Approximate values: calculated results with some random noise added.

The approximate HSE06 hybrid DFT value of the pair binding energy (positive if bound) for neutral pair from neutral constituents for a nearest-neighbor As_Si–C_Si pair in low quartz (SiO2) is about 0.79 eV.
In the approximate r2SCAN meta-GGA description of Si migration by the vacancy mechanism in Cu (Fm-3m, fcc, on Cu's site, paired with a vacancy of Cu), the vacancy formation energy is 1.2 eV.
This section concerns diffusion of gallium-site indium via gallium vacancies in GaN (triply negative), whose highest solute-jump saddle-point energy Esp in approximate HSE06 hybrid DFT is about 1.07 eV.
The approximate r²SCAN+rVV10 with HSE06 band edges data give the ΔEv (arsenene relative to HfSSe) for 1L-HfSSe/1L-arsenene (remark: this method failed a lab check: barrier for holes) as about -0.1 eV.
Using approximate r²SCAN+rVV10 with HSE06 band edges, we find that the ΔEc (WSe2 relative to HfNCl) for 1L-WSe2/1L-HfNCl is about 0.54 eV.
For a system consisting of a nearest-neighbor Hf_Si–Na_i pair in alpha-quartz SiO2 (remark: the host may rearrange around Hf_Si–Na_i(-1); the host may rearrange around Na_i(-1)), the approximate r2SCAN meta-GGA pair binding energy (positive if bound) for (Hf_Si-Na_i)^-1 formed from Hf_Si^0 + Na_i^-1 is 1.42 eV.
For a system consisting of a nearest-neighbor Si_Ga–Si_Ga pair in GaP, the approximate HSE06 hybrid DFT pair binding energy (positive if bound) for neutral pair from neutral constituents is about 0.57 eV.
For the (+1/0) CTL below the CBM of a nearest-neighbor Fe_Ga–N_O pair in monoclinic Ga2O3, approximate HSE06 hybrid DFT yields 3.0 eV.
The approximate r2SCAN meta-GGA result for the minimum segregation energy of the O impurity in HCP Co at T = 450 K is -0.70 eV.
Q: What is the approximate HSE06 hybrid DFT (-3/-4) CTL above the VBM for a nearest-neighbor V_S–V_S pair in 2H-MoS2 (P63/mmc) (remark: v_S–v_S(-3) has its parts in two layers; v_S–v_S(-4) has its parts in two layers; v_S–v_S(-4) may not be converged; at or just beyond a band edge in HSE06)? A: 1.78 eV.
Checked the approximate PBE0 (+2/0) CTL above the VBM for a nearest-neighbor C_O–V_O pair in monoclinic ordered Hf0.5Zr0.5O2 (Pc, an ordered alloy) and got 2.79 eV.
The approximate r²SCAN (VASP, relaxed, k points: 4) dopant segregation energy referenced to the bulk for sample 4 of the junction between Si0.5Ge0.5 and amorphous Ti0.50(Si,Ge)0.50 with B in place of Ge (atomic layer 1, site 2, first coordination shell: 2 Ti, 2 Ge, 2 Si) is 0.39 eV.
With exchange and correlation described by approximate HSE06 hybrid DFT, the metastable (+2/+1) CTL below the CBM for N on O's site next to a vacancy of O in HfZrO4 (Pc, an ordered alloy) (remark: a level of N_O–v_O may be missing) is 4.2 eV.
The approximate dielectric-dependent hybrid+SOC result for the ΔEv (Na0.5Ag0.5Ta0.75Sb0.25O3 relative to KTaO3) of Na0.5Ag0.5Ta0.75Sb0.25O3/KTaO3 on KTaO3(001) is 0.70 eV.
For a nearest-neighbor Sn_Si–V_O pair in low quartz (SiO2), we find the approximate HSE06 hybrid DFT (0/-1) CTL above the VBM to be 6.7 eV.
